Surrogate-model predictions for known or invented materials (not first-principles results).

Task: estimate the ML model of the study of adsorption in HSE06 (starting from r2SCAN's structures) result for ordered Ga0.5Al0.5N(010) (space group Pmc21).
Answer: hydrogen adsorption energy calculated with the HSE06 hybrid functional -0.4 eV

Q: What does ML-r²SCAN give for the (110) surface of Li2Ti3Pd2AuIn3 (space group Imm2)?
A: The surface formation energy is 1.5 J/m².

Q: What does ML-r2SCAN with HSE06 band edges give for substitutional Zn on the Al site in AgAlSe6SnZr (space group C2) (in the growth environment that most promotes this defect) (remark: further charges may be stable)?
A: The formation energy (EF = Eg/2) is 0.6 eV.

Task: estimate the ML-r2SCAN with hybrid band edges result for Si covered by a-Hf2P2O9 (remark: a learned potential made the glass; this method failed a lab check).
Answer: electron tunneling barrier 2.6 eV

Q: What does ML-r2SCAN+rVV10 give for a-Si19.5Bi16.6O63.9 (remark: a learned potential made the glass)?
A: The dens. is 5.6 g cm⁻³.

Task: estimate the ML-r2SCAN+rVV10 result for a-Ti10.9P7.4Nb7.1Bi6.7O67.9 (remark: a learned potential made the glass).
Answer: ΔEf -2.7 eV per atom

Q: What does ML-HSE06 with spin–orbit coupling give for Hg0.25Mg0.75Se/CdS0.4375Se0.5625 on InP(001) (remark: this method failed a lab check)?
A: The valence-band offset (Hg0.25Mg0.75Se minus CdS0.4375Se0.5625) is -0.1 eV.

Task: estimate the ML-r2SCAN with HSE06 band edges result for a film of ErAs on AlGaN2(000-1) (remark: this method failed a lab check; 4f levels left out).
Answer: electron barrier height 2.0 eV